Co incorporated on the Fe sublattice in monoclinic AgMg2FeSe4 [Cm] (in the growth that favours it most) was studied in ML-r²SCAN+rVV10 with HSE06 band edges (remark: further charges may be stable), where its E_form (E_F at midgap) equals 0.6 eV.

Within ML-r²SCAN+rVV10 with HSE06 band edges, As incorporated on the Ge sublattice in orthorhombic germanium selenide (GeSe) [Pnma] (in the growth that favours it most) (remark: further charges may be stable) is found to have an E_form (E_F at midgap) of 1.0 eV.

Antisite O on the Tb sublattice in monoclinic Tb4Nd2NO12 [C2/c] (in the growth that favours it most) was studied in ML-r²SCAN with HSE06 band edges (remark: further charges may be stable), where its E_form (E_F at midgap) equals 3.6 eV.

Within ML-r²SCAN+rVV10 with HSE06 band edges, Mg incorporated on the Cd sublattice in orthorhombic HgCdS2 [Pmn2_1] (in the growth that favours it most) (remark: further charges may be stable) is found to have an E_form (E_F at midgap) of 0.0 eV.

W incorporated on the Ta sublattice in monoclinic NaTa3O8 [C2/c] (in the growth that favours it most) was studied in ML-r²SCAN with HSE06 band edges (remark: further charges may be stable), where its E_form (E_F at midgap) equals -0.6 eV.

Within ML-r²SCAN with HSE06 band edges, Cl incorporated on the S sublattice in tetragonal lanthanum copper oxysulfide (LaCuOS) [P4/nmm] (in the growth that favours it most) (remark: further charges may be stable) is found to have an E_form (E_F at midgap) of 1.6 eV.

C incorporated on the Bi sublattice in trigonal NaLi2Bi [P-3m1] was studied in an ML model of the study of a defect (r²SCAN+rVV10, against HSE06's band edges) (remark: further charges may be stable), where its energy of formation of the defect with the Fermi energy at the gap centre, in the growth limit that favours it equals 3.1 eV.

Within ML-r²SCAN with HSE06 band edges, Bi incorporated on the As sublattice in orthorhombic Rb3AuAs4 [Pmmn] (in the growth that favours it most) (remark: further charges may be stable) is found to have an E_form (E_F at midgap) of 0.2 eV.

Antisite Nb on the Zn sublattice in trigonal Sr3ZnNb2S9 [P-3m1] (in the growth that favours it most) was studied in ML-r²SCAN with HSE06 band edges (remark: further charges may be stable), where its E_form (E_F at midgap) equals -0.9 eV.

Interstitial H in KBiP2Se6 [P21] (in the growth that favours it most) was studied in ML-r²SCAN+rVV10 with HSE06 band edges (remark: further charges may be stable), where its E_form (E_F at midgap) equals 1.3 eV.

Within an ML model of the study of a defect (r²SCAN, against HSE06's band edges), an interstitial Zn atom in trigonal Ba2CaO3 [P-3m1] (remark: further charges may be stable) is found to have an energy of formation of the defect with the Fermi energy at the gap centre, in the growth limit that favours it of 0.0 eV.

A Hf monovacancy in monoclinic Hf3ZrSn2Se12 [C2/m] (in the growth that favours it most) was studied in ML-r²SCAN+rVV10 with HSE06 band edges (remark: further charges may be stable), where its E_form (E_F at midgap) equals 2.0 eV.